ML-r2SCAN shifted to the HSE06 gap with spin–orbit coupling predicts that K5Sn4BiMo2O14 (space group P21/c) has a direct absorption edge (α = 1 μm⁻¹) of 2.1 eV.
ML-r2SCAN+rVV10 with HSE06 band edges predicts that a substitutional Cl impurity at the S site in TlGeS2 (space group Pnma) (in the growth that favours it most) (remark: further charges may be stable) has a defect formation energy at the valence band maximum (q = +1) of -0.5 eV.
ML-r2SCAN with HSE06 band edges gives interstitial H in FeSbSe (space group P21/c) (in the growth that favours it most) (remark: further charges may be stable) a defect formation energy at the valence band maximum (q = 0) of 1.6 eV.
ML-r²SCAN predicts that Ti3MoSi2 (space group P4/mmm) has a ρ·λ of 15 ×10⁻¹⁶ Ω m².
ML-r²SCAN predicts that Ca3Ni4Ge4 (space group Immm) has an elastic modulus (E) of 106 GPa.
ML-r²SCAN predicts that ORhCuAl (space group F-43m) has an ε2 at 3 eV excluding the intraband (Drude) term of 8.
ML-r²SCAN gives CaCePd2Si4 (space group Amm2) a universal elastic anisotropy index of 0.24.
ML-r2SCAN+rVV10 gives NiPS3 (space group R-3) (at 300 K) a phonon thermal diffusivity Dph of 5 mm²/s.
ML-r2SCAN+rVV10 gives Co6TaNbTe8 (space group P-4m2) an elastic constant C13 of 23 GPa.
ML-r²SCAN predicts that In4GaBi (space group Immm) has an unscreened plasma energy (minimum over polarisation directions) of 5.1 eV.
ML-r²SCAN gives LaGd3S6 (space group C2) (at 300 K) a median mean free path of heat-carrying phonons of 55 nm.
ML-r2SCAN+rVV10 gives P63/mmc CuS(0001) on Fm-3m Co2MnSi(111) a shortest film–substrate distance of 2.2 Å.
ML-r²SCAN gives CaMg2Sc2N4 (space group Cm) a minimal lattice thermal conductivity (k_min) of 1.8 W/(m·K).
ML-r2SCAN with spin–orbit coupling gives KCuPaTe3 (space group Cmcm) a conduction-band spin splitting Δc of 0 meV.
ML-r²SCAN predicts that Na16Pu2Se9O3 (space group I4/m) has an energy separation to the next conduction band of the same spin of 0.0 eV.
ML-r²SCAN gives Zr3Zn2Ga4 (space group C2/m) a visible light transmission (VLT) through a 10 nm film of 25 %.